| Crystal | Symmetry | Method | Electrical resistivity at 300 K [μΩ·cm] |
|---|---|---|---|
| orthorhombic holmium beryllium boride (HoBeB$_4$) | Cmmm | ML-DFT (r2SCAN) | 11 |
| hexagonal potassium scandium hydride (K$_2$ScH$_6$) | P$\bar{6}$2m | ML-DFT (r2SCAN) | 51 |
| tetragonal gallium silicide (Ga$_8$Si) | I4/mmm | ML-DFT (r2SCAN) | 9 |
| V3Rh2In3 | P-62m | ML-DFT (r2SCAN) | 74 |
| orthorhombic BePuGe$_5$Sb$_5$ | Immm | ML-DFT (r2SCAN) | 71 |
| monoclinic V$_2$Be$_8$TaZr$_6$C$_{11}$ | Pm | ML-DFT (r2SCAN) | 31 |
| monoclinic calcium silver silicide (Ca$_2$AgSi$_2$) | C2/m | ML-DFT (r2SCAN) | 35 |
| cubic titanium tantalum nitride (Ti$_3$TaN$_4$) | Pm$\bar{3}$m | ML-PBEsol+SOC | 17 |
| Mg3InPt | P-62m | ML-DFT (r2SCAN) | 13 |
| tetragonal indium gallium carbide (In$_8$Ga$_5$C$_5$) | P4$_2$/mcm | ML-DFT (r2SCAN) | 38 |
| tetragonal intermetallic Mg$_4$IrGa | I4/mcm | ML-DFT (r2SCAN) | 20 |
| SrPdSi3 | I4mm | ML-DFT (r2SCAN) | 22 |
| trigonal intermetallic BaPr$_3$Cu$_4$ | P3m1 | ML-DFT (r2SCAN) | 73 |
| monoclinic barium gold phosphide (Ba$_5$AuP) | P2$_1$/m | ML-PBEsol+SOC | 152 |
| cubic intermetallic PtAl$_2$ | Fm$\bar{3}$m | ML-PBEsol+SOC | 7 |
| cubic intermetallic LaNiGa$_2$ | Fm$\bar{3}$m | ML-DFT (r2SCAN) | 53 |
| orthorhombic Rh$_4$SnCu$_4$Zn$_{18}$Ca$_3$ | Fddd | ML-DFT (r2SCAN) | 34 |
| tetragonal ordered Zr$_{0.5}$Ti$_{0.5}$N | P4/mmm | ML-DFT-PBEsol | 19 |
| VRh4Al5 | P4/mmm | ML-DFT (r2SCAN) | 14 |
| Mg2Fe3Ga3 | Pmmm | ML-DFT-PBEsol | 43 |
| orthorhombic intermetallic Na$_2$Au$_3$ | Immm | ML-DFT (r2SCAN) | 8 |
| orthorhombic zirconium nickel bismuth nitride (Zr$_3$Ni$_4$BiN$_2$) | Cmmm | ML-DFT (r2SCAN) | 48 |
| tetragonal intermetallic Au$_2$Rh$_6$Be$_5$ | I4/mmm | ML-DFT (r2SCAN) | 10 |
| trigonal intermetallic MoIr$_2$Pt$_6$ | P$\bar{3}$1m | ML-DFT (r2SCAN) | 24 |